These calculated values have been blurred a little, so none is exact

compound; symmetry; case; theory; remark; result
monoclinic HfO2; P21/c; C on O's site next to La on Hf's site; approximate hybrid DFT (HSE06); -; (0/−) thermodynamic transition level above the valence band edge 3.52 eV
zinc-blende ZnSe; F-43m; In on Zn's site next to interstitial H; approximate hybrid DFT (HSE06); -; (2+/0) thermodynamic transition level above the valence band edge 1.17 eV
AlN; -; complex of Al-site Li and Al-site Zn; approximate hybrid DFT (HSE06); -; (+/0) thermodynamic transition level above the valence band edge 0.23 eV
alpha-quartz SiO2; -; complex of O-site C and an interstitial Cu atom; approximate hybrid DFT (HSE06); "the host may rearrange around C_O–Cu_i(-3); C_O–Cu_i(-3) may not be converged"; (−/3−) thermodynamic transition level above the valence band edge 7.35 eV
sinoite (Si2N2O); -; N-on-O antisite; approximate hybrid DFT (HSE06); -; (0/−) thermodynamic transition level above the valence band edge 1.96 eV
MgO; -; complex of Mg-site Al and a missing Mg atom; approximate hybrid DFT (HSE06); -; (2+/+) thermodynamic transition level above the valence band edge -0.25 eV
beta-Ga2O3; C2/m; Ti on Ga's site next to Zn on Ga's site; approximate hybrid DFT (HSE06); -; (2+/+) thermodynamic transition level above the valence band edge 0.39 eV
HfZrO4; Pc; vacancy of O next to interstitial H, an ordered alloy; approximate hybrid DFT (HSE06); the atom fills the vacancy; (3+/+) thermodynamic transition level above the valence band edge 2.48 eV